Properties predicted by machine learning for known or invented materials (not simulated directly):

Hg2N2O7 [Fd-3m]
functional: ML-DFT-r2SCAN
estimated dE_g^dir/d ln V: -2.66 eV

Zn2Sr2O2TeS [P1]
functional: ML-DFT-r2SCAN
estimated dE_g^dir/d ln V: -3.56 eV

LiF [P63mc]
functional: ML-DFT-r2SCAN
estimated dE_g^dir/d ln V: -5.60 eV

Ag6Pd3F14 [P3]
functional: ML-DFT-r2SCAN
estimated dE_g^dir/d ln V: 0.47 eV

LiBe2SbS5 [P21/c]
functional: ML-r2SCAN+rVV10
estimated dE_g^dir/d ln V: 0.82 eV

SnCa3Ge2O9 [P21/c]
functional: ML-DFT-r2SCAN
estimated dE_g^dir/d ln V: -8.02 eV

CdCu2GeSe4 [Pc]
functional: ML-r2SCAN+rVV10
estimated dE_g^dir/d ln V: -3.15 eV

Mo3InRbK2O12 [P21]
functional: ML-DFT-r2SCAN
estimated dE_g^dir/d ln V: -0.15 eV

Mn3Ti7Ho4Ba6O32 [Pnma]
functional: ML-DFT-r2SCAN
remark: 4f levels left out
estimated dE_g^dir/d ln V: -2.92 eV

MoKO2F3 [Imma]
functional: ML-DFT-r2SCAN
estimated dE_g^dir/d ln V: 0.06 eV

CsSbBr6 [R-3]
functional: ML-DFT-r2SCAN
estimated dE_g^dir/d ln V: 0.90 eV

Ag3TaF8 [I422]
functional: ML-DFT-r2SCAN
estimated dE_g^dir/d ln V: 2.00 eV

CdCa3S4 [P4/mmm]
functional: ML-DFT-r2SCAN
estimated dE_g^dir/d ln V: -0.19 eV

RaZr(VO4)2 [Amm2]
functional: ML-DFT-r2SCAN
estimated dE_g^dir/d ln V: -0.86 eV

NaCrO3Cl [P21/c]
functional: ML-DFT-r2SCAN
estimated dE_g^dir/d ln V: 0.54 eV

VEuO4 [P21/c]
functional: ML-DFT-r2SCAN
estimated dE_g^dir/d ln V: -1.30 eV

Al5As3Se3 [Pmm2]
functional: ML-DFT-r2SCAN
estimated dE_g^dir/d ln V: 1.73 eV

GaInPb2Te5 [Pna21]
functional: ML-r2SCAN+rVV10
estimated dE_g^dir/d ln V: 2.17 eV

AlCaKF6 [Imma]
functional: ML-DFT-r2SCAN
estimated dE_g^dir/d ln V: -5.50 eV

Ag3LaS3 [R-3]
functional: ML-DFT-r2SCAN
estimated dE_g^dir/d ln V: -1.20 eV

Fe3V2W(ZrO4)6 [R3]
functional: ML-r2SCAN+U
estimated dE_g^dir/d ln V: 0.90 eV

VBaAsO6 [P312]
functional: ML-DFT-r2SCAN
estimated dE_g^dir/d ln V: -0.12 eV

YZnON [Pca21]
functional: ML-DFT-r2SCAN
estimated dE_g^dir/d ln V: -3.18 eV

Tl2Ge2S3 [C2/c]
functional: ML-r2SCAN+rVV10
estimated dE_g^dir/d ln V: 2.10 eV

Be2Zn2Rb2Si3O11 [Imma]
functional: ML-DFT-r2SCAN
estimated dE_g^dir/d ln V: -4.30 eV

RbK2GaSe3 [P213]
functional: ML-r2SCAN+rVV10
estimated dE_g^dir/d ln V: -2.50 eV

Cu4Y2Sb2SeS3O4 [P-1]
functional: ML-DFT-r2SCAN
estimated dE_g^dir/d ln V: -2.00 eV

Cr4Bi2O9 [Pbam]
functional: ML-DFT-r2SCAN
estimated dE_g^dir/d ln V: 1.86 eV

KV3Si6O17 [Cc]
functional: ML-r2SCAN+U
estimated dE_g^dir/d ln V: 0.02 eV

Sr2TeWF14 [P-1]
functional: ML-r2SCAN+U
estimated dE_g^dir/d ln V: 1.46 eV

CrPSe3O [C2/m]
functional: ML-r2SCAN+rVV10
estimated dE_g^dir/d ln V: 0.75 eV